Estimates for ideal, clean interfaces

[ML-r2SCAN+rVV10] P6/mmm YCu5(0001) on R-3m SnSb2Te4(0001) (remark: this method failed a lab check: work of separation): work of interfacial separation = 1.5 J/m2
[ML-r2SCAN+rVV10] TaMoN(001) covered by VH2(111): work of interfacial separation = 1.6 J/m2
[ML-r2SCAN+rVV10] orthorhombic perovskite BaTiO3(100) covered by tetragonal MoO2(100) (remark: this method failed a lab check: work of separation): work of interfacial separation = 1 J/m2
[ML-r2SCAN+rVV10] Fm-3m LaMg3(100) on P63/mmc Ti2GaC(0001): work of interfacial separation = 2.4 J/m2